Estimates, from a fitted model

Columns: ML-estimated band gap E_g [eV]; ML-estimated atomic volume [Å³]; ML-estimated bulk modulus [GPa]; ML-estimated optical dielectric constant
LiCdGaO3 [P-6, hexagonal]: 3.6, 12.14, 100, 3.5
AsH3C6O [Pnma, orthorhombic]: 2.4, 12.06, 11, 3.4
Eu2Zn0.8Cu0.2Ge2S6O: 2.4, 22.6, 51, 5.0
Mg3B2N4: 4.3, 11.94, 100, 3.5
InAl0.8Fe0.2O3 [P6_3cm, hexagonal]: 3.2, 11.10, 200, 3.7
CdICl: 4.2, 30.4, 20, 4.2
ZnScSi2.76Ge0.24S9H: 2.8, 21.5, 31, 4.9
Zn0.77Mg0.23Ga2O4: 4.6, 10.50, 190, 3.5